{"formula": "SiHfO4/AlGaAs2 stack", "xc": "ML-r2SCAN with hybrid band edges", "remark": "a learned potential made the glass; this method failed a lab check", "conduction-band offset (SiHfO4 minus AlGaAs2) [eV]": 1.93}
{"formula": "Hf0.9Am0.1O1.19N0.51/4H-SiC stack", "xc": "ML-r2SCAN with hybrid band edges", "remark": "a learned potential made the glass; this method failed a lab check", "conduction-band offset (Hf0.9Am0.1O1.19N0.51 minus 4H-SiC) [eV]": 0.12}
{"formula": "amorphous Ba0.6Zr0.4O1.4 on 4H-SiC", "xc": "ML-r2SCAN with hybrid band edges", "remark": "a learned potential made the glass; this method failed a lab check", "conduction-band offset (Ba0.6Zr0.4O1.4 minus 4H-SiC) [eV]": 0.10}
{"formula": "Ba0.7Y0.3O1.15/4H-SiC stack", "xc": "ML-r2SCAN with hybrid band edges", "remark": "a learned potential made the glass; this method failed a lab check", "conduction-band offset (Ba0.7Y0.3O1.15 minus 4H-SiC) [eV]": -0.39}
{"formula": "Mg0.7Zn0.3O1.45/MoTe2 monolayer stack", "xc": "ML-r2SCAN with hybrid band edges", "remark": "a learned potential made the glass; this method failed a lab check", "conduction-band offset (Mg0.7Zn0.3O1.45 minus MoTe2) [eV]": 1.64}
{"formula": "Al0.5Si0.5O1.5N0.17/Ge stack", "xc": "ML-r2SCAN with hybrid band edges", "remark": "a learned potential made the glass; this method failed a lab check", "conduction-band offset (Al0.5Si0.5O1.5N0.17 minus Ge) [eV]": 3.62}
{"formula": "Si0.8Al0.2O1.38N0.35/GaN stack", "xc": "ML-r2SCAN with hybrid band edges", "remark": "a learned potential made the glass; this method failed a lab check", "conduction-band offset (Si0.8Al0.2O1.38N0.35 minus GaN) [eV]": 3.53}
{"formula": "amorphous Ga0.9Sc0.1O0.91N0.39 on GaN", "xc": "ML-r2SCAN with hybrid band edges", "remark": "a learned potential made the glass; this method failed a lab check", "conduction-band offset (Ga0.9Sc0.1O0.91N0.39 minus GaN) [eV]": 0.23}
{"formula": "HfMgO3/WS2 monolayer stack", "xc": "ML-r2SCAN with hybrid band edges", "remark": "a learned potential made the glass; this method failed a lab check", "conduction-band offset (HfMgO3 minus WS2) [eV]": 2.60}
{"formula": "amorphous Ti0.7Hf0.3O2 on 4H-SiC", "xc": "ML-r2SCAN with hybrid band edges", "remark": "a learned potential made the glass; this method failed a lab check", "conduction-band offset (Ti0.7Hf0.3O2 minus 4H-SiC) [eV]": -0.22}
{"formula": "LuTaO4/InAlAs2 stack", "xc": "ML-r2SCAN with hybrid band edges", "remark": "a learned potential made the glass; this method failed a lab check", "conduction-band offset (LuTaO4 minus InAlAs2) [eV]": 1.46}
{"formula": "amorphous Sm0.7Zn0.3O1.16N0.13 on GaN", "xc": "ML-r2SCAN with hybrid band edges", "remark": "a learned potential made the glass; this method failed a lab check; 4f levels left out", "conduction-band offset (Sm0.7Zn0.3O1.16N0.13 minus GaN) [eV]": 0.80}
{"formula": "amorphous Si0.6Zn0.4O1.6 on 4H-SiC", "xc": "ML-r2SCAN with hybrid band edges", "remark": "a learned potential made the glass; this method failed a lab check", "conduction-band offset (Si0.6Zn0.4O1.6 minus 4H-SiC) [eV]": 0.98}
{"formula": "amorphous Al0.5Hf0.5O1.5N0.17 on 4H-SiC", "xc": "ML-r2SCAN with hybrid band edges", "remark": "a learned potential made the glass; this method failed a lab check", "conduction-band offset (Al0.5Hf0.5O1.5N0.17 minus 4H-SiC) [eV]": 0.86}
{"formula": "Ga0.8Ta0.2O1.7/Si3Ge stack", "xc": "ML-r2SCAN with hybrid band edges", "remark": "a learned potential made the glass; this method failed a lab check", "conduction-band offset (Ga0.8Ta0.2O1.7 minus Si3Ge) [eV]": 0.27}
{"formula": "Zr0.9Lu0.1O1.95/SiGe3 stack", "xc": "ML-r2SCAN with hybrid band edges", "remark": "a learned potential made the glass; this method failed a lab check", "conduction-band offset (Zr0.9Lu0.1O1.95 minus SiGe3) [eV]": 1.87}
{"formula": "TiO1.71N0.19/SiGe stack", "xc": "ML-r2SCAN with hybrid band edges", "remark": "a learned potential made the glass; this method failed a lab check", "conduction-band offset (Ti1O1.71N0.19 minus SiGe) [eV]": 0.30}
{"formula": "SiO1.71N0.19/WSe2 monolayer stack", "xc": "ML-r2SCAN with hybrid band edges", "remark": "a learned potential made the glass; this method failed a lab check", "conduction-band offset (Si1O1.71N0.19 minus WSe2) [eV]": 2.21}
{"formula": "Sc0.7Zr0.3O1.65/GaAs stack", "xc": "ML-r2SCAN with hybrid band edges", "remark": "a learned potential made the glass; this method failed a lab check", "conduction-band offset (Sc0.7Zr0.3O1.65 minus GaAs) [eV]": 1.85}
{"formula": "Mg0.7Hf0.3O1.3/InGaP2 stack", "xc": "ML-r2SCAN with hybrid band edges", "remark": "a learned potential made the glass; this method failed a lab check", "conduction-band offset (Mg0.7Hf0.3O1.3 minus InGaP2) [eV]": 1.78}
{"formula": "amorphous Nb0.8Hf0.2O2.06N0.23 on AlGaAs2", "xc": "ML-r2SCAN with hybrid band edges", "remark": "a learned potential made the glass; this method failed a lab check", "conduction-band offset (Nb0.8Hf0.2O2.06N0.23 minus AlGaAs2) [eV]": -0.20}
{"formula": "Ta0.9Hf0.1O2.45/MoS2 monolayer stack", "xc": "ML-r2SCAN with hybrid band edges", "remark": "a learned potential made the glass; this method failed a lab check", "conduction-band offset (Ta0.9Hf0.1O2.45 minus MoS2) [eV]": 1.18}
{"formula": "Si0.8Al0.2O0.76N0.76/4H-SiC stack", "xc": "ML-r2SCAN with hybrid band edges", "remark": "a learned potential made the glass; this method failed a lab check", "conduction-band offset (Si0.8Al0.2O0.76N0.76 minus 4H-SiC) [eV]": 1.87}
{"formula": "amorphous Al0.6Nd0.4O1.09N0.27 on InAs", "xc": "ML-r2SCAN with hybrid band edges", "remark": "a learned potential made the glass; this method failed a lab check; 4f levels left out", "conduction-band offset (Al0.6Nd0.4O1.09N0.27 minus InAs) [eV]": 3.06}
{"formula": "amorphous Be0.6Ga0.4O1.2 on Ga2AsP", "xc": "ML-r2SCAN with hybrid band edges", "remark": "a learned potential made the glass; this method failed a lab check", "conduction-band offset (Be0.6Ga0.4O1.2 minus Ga2AsP) [eV]": 1.00}
{"formula": "amorphous Ta0.9Sr0.1O2.35 on 4H-SiC", "xc": "ML-r2SCAN with hybrid band edges", "remark": "a learned potential made the glass; this method failed a lab check", "conduction-band offset (Ta0.9Sr0.1O2.35 minus 4H-SiC) [eV]": 0.34}
{"formula": "In0.6Sc0.4O1.5/Si3Ge stack", "xc": "ML-r2SCAN with hybrid band edges", "remark": "a learned potential made the glass; this method failed a lab check", "conduction-band offset (In0.6Sc0.4O1.5 minus Si3Ge) [eV]": -0.27}
{"formula": "Zr0.9La0.1O1.42N0.35/Si3Ge stack", "xc": "ML-r2SCAN with hybrid band edges", "remark": "a learned potential made the glass; this method failed a lab check", "conduction-band offset (Zr0.9La0.1O1.42N0.35 minus Si3Ge) [eV]": 1.11}
{"formula": "amorphous Sn0.6Be0.4O1 on GaN", "xc": "ML-r2SCAN with hybrid band edges", "remark": "a learned potential made the glass; this method failed a lab check", "conduction-band offset (Sn0.6Be0.4O1 minus GaN) [eV]": -0.13}
{"formula": "Dy2O3/Si stack", "xc": "ML-r2SCAN with hybrid band edges", "remark": "a learned potential made the glass; this method failed a lab check; 4f levels left out", "conduction-band offset (Dy2O3 minus Si) [eV]": 1.46}
{"formula": "amorphous Y0.5Zn0.5O0.91N0.23 on GaN", "xc": "ML-r2SCAN with hybrid band edges", "remark": "a learned potential made the glass; this method failed a lab check", "conduction-band offset (Y0.5Zn0.5O0.91N0.23 minus GaN) [eV]": 0.26}
{"formula": "Fe2O3/4H-SiC stack", "xc": "ML-r2SCAN with hybrid band edges", "remark": "a learned potential made the glass; this method failed a lab check", "conduction-band offset (Fe2O3 minus 4H-SiC) [eV]": -0.06}